Surrogate-model predictions

| crystal | space group | case | functional | result |
|---|---|---|---|---|
| wurtzite GaN | P63mc | Hf_Ga-S_N pair | surrogate HSE06 | binding energy with pair and constituents neutral -0.75 eV |
| sapphire (Al2O3) | - | one Y atom in place of a host Al atom paired with a single Nb atom replacing Al at nearest-neighbour distance | ML-predicted HSE06 | binding energy in the neutral charge state 0.31 eV |
| HfZrO4 | Pc | B substituting for Zr next to F occupying one O site, an ordered alloy | surrogate HSE06 | pair binding energy at total charge +1 0.56 eV |
| β-Si3N4 | - | Ca on Si's site next to Sn on Si's site | ML-predicted HSE06 | binding energy of the -1 complex 0.14 eV |
| zinc-blende AlAs | - | Te occupying one As site with Nb at a site normally held by Al as its nearest neighbour | estimated HSE06 | binding energy (positive if they attract) (Nb_Al(+1) + Te_As(+1) → Nb_Al–Te_As(+2)) -0.2 eV |
| monoclinic HfO2 | - | Ba on Hf's site next to interstitial Ni | estimated HSE06 | charge-conserving binding energy for Ba_Hf(-1) + Ni_i(+2) → Ba_Hf–Ni_i(+1) 1.49 eV |
| cubic InP | F-43m | nearest-neighbor pair of substitutional Mo on the In sublattice and Be in place of one In atom | ML-predicted HSE06 | binding energy (positive if they attract) (Be_In(-1) + Mo_In(+2) → Be_In–Mo_In(+1)) 0.52 eV |
| wurtzite AlN | P63mc | missing Al atom beside a Sr_Al substitution | surrogate HSE06 | neutral complex dissociation energy 2.05 eV |
| cubic diamond (C) | - | single N interstitial in the first coordination shell of the N-on-C substitution | ML-estimated HSE06 | binding energy of the complex formed via N_C(+1) + N_i(0) → N_C–N_i(+1) 1.79 eV |
| 4H-SiC | - | nearest-neighbor pair of a Fe_i interstitial and Al in place of one C atom | surrogate HSE06 | pair binding energy for a Fermi level at mid-gap 1.07 eV |
| zinc-blende GaAs | - | Cu interstitial adjacent to substitutional Si on the Ga site | ML-HSE06 | binding energy with the Fermi level at the valence band's top -0.24 eV |
| alpha-quartz SiO2 | P3221 | carbon interstitial paired with interstitial hydrogen | estimated HSE06 | complex binding energy, C_i(0) + H_i(+1) → C_i–H_i(+1) 1.67 eV |
| 2H-MoS2 | P63/mmc | phosphorus replacing a molybdenum atom paired with antimony in place of one molybdenum atom | ML-predicted HSE06 | binding energy for P_Mo(0) + Sb_Mo(-1) + h⁺ → P_Mo–Sb_Mo(0) 0.28 eV |
| hexagonal La2O3 | - | Ga occupying one La site and Te occupying one O site side by side | surrogate HSE06 | binding energy for E_F pinned at the conduction band's bottom 1.02 eV |
| monoclinic ZrO2 | - | substitutional Ge on the Zr site with the S_O substitutional defect as its nearest neighbour | ML-estimated HSE06 | pair binding energy (Ge_Zr(0) + S_O(+4) → Ge_Zr–S_O(+4)) 2.07 eV |
| sphalerite ZnSe | - | first-neighbour pair formed by Li at a site normally held by Zn and substitutional K on the Zn site | ML-HSE06 | equilibrium binding energy at the conduction band's bottom -0.3 eV |
| bixbyite In2O3 | - | F on O's site next to Mn on In's site | ML-HSE06 | neutral complex dissociation energy 0.12 eV |
| rutile GeO2 | P42/mnm | Mn in place of one Ge atom next to a missing O atom | estimated HSE06 | stabilization energy of the pair in Mn_Ge(-1) + v_O(0) → Mn_Ge–v_O(-1) 0.71 eV |
| silicon | - | interstitial Fe beside a C_i interstitial | surrogate HSE06 | charge-conserving binding energy for C_i(0) + Fe_i(0) → C_i–Fe_i(0) 1.5 eV |
| wurtzite ZnO | P63mc | phosphorus on the zinc site beside lithium on the zinc site | ML-HSE06 | binding energy in the neutral charge state 3.14 eV |
| MgO | Fm-3m | N at an O site paired with an extra, interstitial Li atom | estimated HSE06 | binding energy (positive if they attract) (between neutral defects) 4.84 eV |
| hafnon, HfSiO4 | - | La on the Hf sublattice and a single Cl atom replacing O side by side | estimated HSE06 | binding energy (positive if they attract) (Fermi level at the valence band's top) 0.29 eV |
| rutile TiO2 | - | Na interstitial immediately neighbouring a single Sb atom replacing Ti | ML-estimated HSE06 | binding energy of the complex formed via Sb_Ti(0) + Na_i(+1) → Sb_Ti–Na_i(+1) -0.02 eV |
| bulk 2H-WSe2 | - | nearest-neighbour configuration of one W atom in an interstitial position and Na at an interstitial site | estimated HSE06 | binding energy (positive if they attract) (Na_i(+1) + W_i(-1) → Na_i–W_i(0)) 0.49 eV |